Estimated by a model fitted to DFT

We ran surrogate r²SCAN+rVV10 on an Ag(100) (Fm-3m)/SrGa4(101) (I4/mmm) stack and found that its work of separation is 1.73 J m-2.
We ran surrogate r²SCAN+rVV10 on a ZrNi3(10-10) (P63/mmc)/Th(100) (Fm-3m) stack and found that its work of separation is 3.73 J m-2.
We ran surrogate r²SCAN+rVV10 on Fm-3m ScS(100) on Fd-3m SrPd2(100) and found that its work of separation is 1.53 J m-2.
When a MgCu2(110) (Fd-3m)/BeS(110) (F-43m) stack is calculated with surrogate r²SCAN+rVV10 (remark: this method failed a lab check: work of separation), the work of separation is 1.05 J m-2.
We ran surrogate r²SCAN+rVV10 on W(110) on B-ended AlB2(0001) (aluminium diboride structure) (remark: this method has passed no lab check, and failed one on pairs that react) and found that its work of separation is 5.14 J m-2.
When a NbAs(001) (I41md)/Fe(111) (Im-3m) stack is calculated with surrogate r²SCAN+rVV10, the work of separation is 4.88 J m-2.
When Pm-3n V3Sn(111) on P63/mmc Cd(10-11) is calculated with surrogate r²SCAN+rVV10, the work of separation is 2.51 J m-2.
We ran surrogate r²SCAN+rVV10 on a HgIn(01-12) (R-3m)/NbTe2(20-1) (C2/m) stack and found that its work of separation is 0.66 J m-2.
We ran surrogate r²SCAN+rVV10 on a Sr3SnO(100) (Pm-3m)/Ga2O3(01-12) (R-3c) stack (remark: this method failed a lab check: work of separation) and found that its work of separation is 2.42 J m-2.
We ran surrogate r²SCAN+rVV10 on a WSi2(110) (I4/mmm)/Ti3AlC2(0001) (P63/mmc) stack and found that its work of separation is 4.82 J m-2.
We ran surrogate r²SCAN+rVV10 on P63/mmc Ti(10-10) on Pm-3n V3Si(100) and found that its work of separation is 4.89 J m-2.
We ran surrogate r²SCAN+rVV10 on a Li(110) (Im-3m)/Pd2Ge(11-21) (P-62m) stack and found that its work of separation is 2.17 J m-2.